Estimates from a network trained on simulations for known or invented materials.

- CaYMg5Te2 (space group P4/mmm, No. 123): ML-DFT-r2SCAN visible light transmittance of a 10 nm film 31.8 %
- YZr2Cu (space group P4mm, No. 99): ML-DFT-r2SCAN visible light transmittance of a 10 nm film 25.4 %
- La3IrGe2 (space group Pnma, No. 62): ML-DFT-r2SCAN visible light transmittance of a 10 nm film 26.9 %
- La4Si3 (space group R-3m, No. 166): ML-r2SCAN+rVV10 visible light transmittance of a 10 nm film 27.0 %